Calculated results with some random noise added

[approximate r2SCAN] bixbyite Y2O3, Cl on O moving with a neighbouring V_O [+3]: migration barrier (in all three dimensions) = 1.66 eV
[approximate HSE06] crystalline InGaZnO4, with Ga and Zn ordered in rows, Ti on interstitial sites in charge state +4 (remark: In r2SCAN a form with the displaced host atom further from the guest, or the host further rearranged, lies up to 0.9 eV below the lowest compact form): migration barrier (along [0 1 0]) = 1.72 eV
[approximate r2SCAN] GaAs, Zn_i with charge +2, zinc-blende: energy barrier for diffusion (excluding formation) (in all three dimensions) = 0.06 eV
[approximate r2SCAN] anatase TiO2, Mg_Ti + V_Ti complex in charge state -6 (remark: The guest and the vacancy have formal charges of one sign, so they may repel, and be kept together only by the definition): migration enthalpy (along [0 1 0]) = 2.44 eV
[approximate r2SCAN] Si2N2O, Mo in interstitial configuration in the +2 charge state, orthorhombic, unpaired electrons: 4: hopping barrier for long-range diffusion (along [0 0 1]) = 0.42 eV
[approximate r2SCAN] diamond, Sb atom at an interstitial site in the +1 charge state, unpaired electrons: 2 (remark: The final single points moved r2SCAN's barrier by +0.16 eV, so it depends on the k-points, or on which electronic state a run finds; If the spin changes on the way, to 0 unpaired electrons, the barrier in r2SCAN could be as low as 5.20 eV; If the spin changes on the way, to 0 unpaired electrons, the barrier in HSE06 could be as low as 5.27 eV): long-range migration barrier (in all three dimensions) = 6.02 eV
[approximate r2SCAN] zinc-blende CdTe, Ca_Cd–V_Cd pair carrying total charge -2: migration energy (in all three dimensions) = 1.52 eV
[approximate HSE06] GeO2 in P42/mnm, Co migration by the interstitial mechanism, rutile, charge +2, unpaired electrons: 1 (remark: By the program's test, r2SCAN's top is a crossing of two electronic states, and not a smooth saddle; If the spin changes on the way, to 3 unpaired electrons, the barrier in r2SCAN could be as low as 0.66 eV; If the spin changes on the way, to 3 unpaired electrons, the barrier in HSE06 could be as low as 0.41 eV): rate-limiting migration barrier (along [0 0 1]) = 1.31 eV
[approximate r2SCAN] Al2O3, interstitial P, q = -1, θ-phase (remark: The lowest form's or the saddle's largest moves, in the smaller cell and then in HSE06, add up to over 0.8 Å, so HSE06's value is less sure): migration barrier (along [0 1 0]) = 0.79 eV
[approximate r2SCAN] ZrO2 in P21/c, +2 state of diffusing W interstitials, monoclinic: energy barrier for diffusion (excluding formation) (along [1 0 1]) = 3.61 eV
[approximate HSE06] SiC, B_int carrying total charge +3, 4H: migration barrier (within the (0 0 1) plane) = 1.5 eV
[approximate r2SCAN] La2O3 in P-3m1, migration of interstitial arsenic, hexagonal, charge +3 (remark: The lowest form's or the saddle's largest moves, in the smaller cell and then in HSE06, add up to over 0.8 Å, so HSE06's value is less sure): kinetic barrier to long-range diffusion (within the (0 0 1) plane) = 1.78 eV